# Predictions of a model fitted to DFT for real and hypothetical materials

We ran ML-r2SCAN meta-GGA on ZrTa₂Al (P4mm) and found that its modulus of elasticity in shear is 60 GPa.

We ran ML-r2SCAN meta-GGA on a-SiO₂/a-HfO₂ (oxide layer: 50% Nd + 50% Zr) (remark: a learned potential made the glass; this method failed a lab check; the HfO2 is largely crystalline) and found that its Vth shift is -0.350 V.

We ran an ML model of a learned potential on Ga₁₅Ge₃₄Se₅₁ glass and found that its density (d) is 4.71 g/cm3.

When CoPd₅Eu₂Bi₂Se₄ (C2) is calculated with ML-DFT (PBEsol), the modulus of elasticity in shear is 22.1 GPa.

We ran ML-HSE06 hybrid DFT on N on the S site (N_S) in SnGeS₃ (P2₁/c) (remark: further charges may be stable) and found that its acceptor ionization energy (0/−1) is 0.21 eV.

When MgAl₂Ta₄O₁₀ (Pnnm) is calculated with ML-HSE06 hybrid DFT, the predicted Eg is 2.15 eV.

When amorphous Al60As40 oxide is calculated with ML-HSE06 hybrid DFT (remark: a learned potential made the glass), the predicted bandgap energy with band tails included is 4.85 eV.

When the NbNi₃/H-terminated diamond(111) metal-semiconductor junction is calculated with ML-r2SCAN with HSE06 band edges (remark: this method failed a lab check), the Schottky barrier Φn is 4.57 eV.